Calculated results with some random noise added

## beta-Ga2O3 (space group C2/m), Al on Ga's site next to a vacancy of Ga
approximate HSE06 results
remark: Al_Ga–v_Ga can rearrange into a lower defect; v_Ga can rearrange into a lower defect
binding energy (neutral defects, positive means attraction): -0.06 eV

## monoclinic hafnium(IV) oxide (space group P2_1/c), complex of a scandium-for-hafnium substitution and a silicon-for-hafnium substitution
approximate HSE06 results
remark: the host may rearrange around Sc_Hf(+1)
binding energy (Sc_{Hf}[+] + Si_{Hf}[+] → (Sc_{Hf}–Si_{Hf})[2+], positive means attraction): 0.8 eV